Surrogate-model predictions (not calculations)

| Formula | Symmetry | Method | Remark | Result |
|---|---|---|---|---|
| LiScTe2 | Fdd2 | ML-r²SCAN, of the electrons alone, at long wavelengths | - | birefringence 0.209 |
| Rh3Zn4 | R-3 | ML-r²SCAN | - | ρ_calc 10.2 g/cc |
| higher manganese silicide Mn4Si7 | - | ML-r²SCAN | - | largest phonon band gap 8 cm⁻¹ |
| Ca2Na3TaO6 | C2/m | ML-HSE | - | electronic dipole polarizability 15.3 Å³ per formula unit |
| BaCaSe2 | Pmc21 | ML-r²SCAN+rVV10 shifted to the HSE06 gap | - | refractive index n_c at 589 nm 2.35 |
| amorphous Si49La43Ca8 oxide | - | ML-r²SCAN+rVV10 | a learned potential made the glass | cation coordination number (mean) 5.61 |
| W2CoSb3 | C2/m | ML-r²SCAN | - | density of states at the Fermi level 0.503 per eV per atom |
| Sc4Zn2Pd8Se3 | Immm | ML-r²SCAN | - | ε_2^inter(0.5 eV) 43.0 |
| Ca2ZrO4 | Pnma | ML-r²SCAN | - | c-axis electron effective mass 0.68 m_0 |
| SrMgNi2In4 | Amm2 | ML-r²SCAN | - | maximum local moment m_max 0.231 Bohr magnetons |
| Ti8VInWN11 | Cm | ML-r²SCAN | - | elastic stiffness constant C13 136 GPa |
| Li10Al6In4Se15S5 | C2 | ML-HSE06+D3 | - | ρ_calc 3.73 g/cc |
| Ti8Co2Bi | P4/mmm | ML-r²SCAN | - | wavelength of the reflectance dip 486 nm |
| Sr12Cu8Pt21Rh7 | C2 | ML-r²SCAN | - | mean ε2 over 800–2500 nm (interband only, no Drude term) 46.6 |
| Se5H5CdIN6S | P21/c | ML-r²SCAN+rVV10 shifted to the HSE06 gap | - | Δn (long-wavelength limit) 0.240 |
| Cu3H22C13O19 | P21/c | ML-r²SCAN+rVV10 and r²SCAN | - | Fröhlich α (holes) 5.6 |